Estimates for ideal, clean interfaces

{"compound": "Ag(111) bonded to Bi2O3(010)", "method": "surrogate r2SCAN+rVV10", "remark": "this method failed a lab check: a work of adhesion's change between two substrates", "ideal work of separation [J m⁻²]": 0.6}
{"compound": "P-3m1 Co2AlSi2(01-11) on Cc Cu2SnS3(010)", "method": "surrogate r2SCAN+rVV10", "remark": "this method failed a lab check: work of separation", "ideal work of separation [J m⁻²]": 1.66}
{"compound": "Cs2P3(001) deposited on hexagonal GaN(10-10)", "method": "surrogate r2SCAN+rVV10", "ideal work of separation [J m⁻²]": 0.39}
{"compound": "Fm-3m Cu(100) on Fm-3m Na2Te(111)", "method": "surrogate r2SCAN+rVV10", "remark": "this method failed a lab check: work of separation", "ideal work of separation [J m⁻²]": 0.67}
{"compound": "NbAs(101) deposited on NbP(103)", "method": "surrogate r2SCAN+rVV10", "ideal work of separation [J m⁻²]": 2.21}
{"compound": "La(111) on Nb-ended Nb2AlC(0001) (211 MAX structure)", "method": "surrogate r2SCAN+rVV10", "remark": "this method has passed no lab check, and failed one on pairs that react", "ideal work of separation [J m⁻²]": 3.09}
{"compound": "AlB2-type YSi2(10-10) deposited on YScO3(001)", "method": "surrogate r2SCAN+rVV10", "remark": "this method failed a lab check: work of separation", "ideal work of separation [J m⁻²]": 1.38}
{"compound": "Er(0001) deposited on LaPd3(111)", "method": "surrogate r2SCAN+rVV10", "ideal work of separation [J m⁻²]": 2.98}
{"compound": "MoP(10-11) deposited on TiH2(112)", "method": "surrogate r2SCAN+rVV10", "ideal work of separation [J m⁻²]": 3.06}
{"compound": "Ni3Sn4(001) deposited on AgScO2(01-12)", "method": "surrogate r2SCAN+rVV10", "remark": "this method failed a lab check: work of separation", "ideal work of separation [J m⁻²]": 1}
{"compound": "SnSb2Te4(0001) deposited on Si(111)", "method": "surrogate r2SCAN+rVV10", "ideal work of separation [J m⁻²]": 1.06}
{"compound": "FeNi3(110) deposited on CuGaSe2(101)", "method": "surrogate r2SCAN+rVV10", "remark": "this method failed a lab check: work of separation", "ideal work of separation [J m⁻²]": 2.06}
{"compound": "Cu(111) deposited on AuZn(110)", "method": "surrogate r2SCAN+rVV10", "ideal work of separation [J m⁻²]": 2.96}
{"compound": "Pnma YCrO3(001) on Pbam Bi2Al4O9(010)", "method": "surrogate r2SCAN+rVV10", "ideal work of separation [J m⁻²]": 0.86}
{"compound": "PtGe2(010) deposited on V2MoO8(010)", "method": "surrogate r2SCAN+rVV10", "remark": "this method failed a lab check: work of separation", "ideal work of separation [J m⁻²]": 1.24}
{"compound": "C2/m NbSb2(10-1) on P-6m2 WN(0001)", "method": "surrogate r2SCAN+rVV10", "ideal work of separation [J m⁻²]": 2.85}